Learned estimates of DFT results for real and hypothetical materials (not first-principles results)

We ran ML-DFT-r2SCAN on Ir2 Li9 Pd6 Si3 Th3 (space group #6) and found that its bare plasma frequency ωpl is 2.74 eV.
When Mo2 O8 Pd1 Pt1 (space group #15) is calculated with ML-DFT-r2SCAN, the r2SCAN-calculated ε_inf is 9.5.